Please note that all values here are machine-learned estimates of the indicated method's results, not actual calculations or measurements. Some random noise has been added.

The surrogate HSE06 result for the pairwise binding energy of the Zn_W substitutional defect and the Cr interstitial on neighbouring sites in WSe2 (P63/mmc) (remark: all defects neutral) is 3.4 eV.
If surrogate HSE06 is used for the nearest-neighbour configuration of P occupying one O site and an extra W atom between lattice sites in quartz-type GeO2, the resulting neutral complex binding energy is 3.0 eV.
With the surrogate HSE06 functional, the pairing energy (isolated neutral defects minus neutral pair, positive if bound) for the first-neighbour pair formed by Au substituting for Ce and Re at a site normally held by Ce in CeO2 (Fm-3m) works out to 0.55 eV.
Surrogate HSE06 predicts the neutral-state binding energy for a defect pair in zircon, ZrSiO4 with Ru on the Si sublattice next to one Cu atom in place of a host Zr atom to be 2.0 eV.
Surrogate HSE06 predicts the binding energy (drop in energy from two distant neutral defects to one neutral pair) for an extra Fe atom between lattice sites immediately neighbouring Y occupying one In site in In2O3 (Ia-3) to be 0.27 eV.
Here the binding energy for the Al_i defect and Al at an interstitial site side by side in LaAlO3 (R-3c) (remark: all defects neutral) is given by surrogate HSE06 as about 0.19 eV.
Result for a pair of adjacent defects in monoclinic ZrO2 comprising one Co atom in an interstitial position and the Ag interstitial, surrogate HSE06 level, binding energy (drop in energy from two distant neutral defects to one neutral pair): -0.3 eV.
Surrogate HSE06 predicts the defect-pair binding energy for substitutional Ga on the Zr site and S on the O sublattice on neighbouring sites in ZrO2 (remark: all defects neutral) to be 1.5 eV.
The surrogate HSE06 prediction for the pair binding energy of the 1NN complex of a single O atom replacing N with a single B interstitial in wurtzite GaN (remark: all defects neutral) is 0.79 eV.
The predicted defect-pair binding energy for a defect pair in wurtzite ZnO with the B_i defect next to the Ti_Zn substitutional defect (remark: all defects neutral), using surrogate HSE06, is -0.37 eV.
The binding energy (separated minus paired, all defects neutral) obtained with surrogate HSE06 for one Zn atom in an interstitial position paired with the Mo-on-B substitution at nearest-neighbour distance in zinc-blende BAs is about 0.9 eV.
This section concerns vanadium occupying one La site adjacent to the S-on-O substitution in LaAlO3 (R-3c), whose pair binding energy (energy of the isolated neutral defects minus that of the neutral pair) in surrogate HSE06 is 1.3 eV.
With the surrogate HSE06 functional, the defect binding energy (pair and separate parts all uncharged, positive means bound) for Hf at a site normally held by Ge directly beside Cd on the Ge sublattice in quartz-type GeO2 works out to 0.7 eV.
According to surrogate HSE06, the pair binding energy for ZrSiO4 (I41/amd) with a single Ca atom replacing Si sitting right next to In substituting for Si (remark: all defects neutral) equals about 0.7 eV.
Question: For the C interstitial with As at a site normally held by Zr as its nearest neighbour in zircon, ZrSiO4, what is the neutral-state binding energy in surrogate HSE06? Answer: 5.1 eV.
